Crystal & Space group & Method & Estimated volume deformation potential of the minimum direct band gap [eV] \\
\hline
LiS & #12 & ML-r²SCAN+rVV10 & 0.28 \\